Properties predicted by machine learning for known or invented materials (not simulated directly)

Bi$_{16}$Ir$_{15}$O$_{48}$Sb (space group P6$_3$22) by ML-r2SCANh => predicted band gap 1.56 eV
CuNi$_2$Zn$_3$ (space group P2/m) by ML-r2SCAN => predicted band gap 0.00 eV
In$_2$RbSe$_8$Te$_2$Tl (space group Amm2) by ML-r2SCAN+rVV10 => predicted band gap 1.04 eV
Al$_4$Ti$_5$Zn (space group P4/mmm) by ML-r2SCAN => predicted band gap 0.00 eV
B$_3$LuO$_6$ (space group Pca2$_1$) by ML-r2SCANh => predicted band gap 7.19 eV
BIrNi$_2$ (space group Cmcm) by ML-r2SCAN => predicted band gap 0.00 eV
BiLiS$_3$Sr (space group P2$_1$/m) by ML-r2SCAN+rVV10 => predicted band gap 2.18 eV
Bi$_2$GeSr$_5$ (space group Pnma) by ML-r2SCAN+rVV10 => predicted band gap 0.61 eV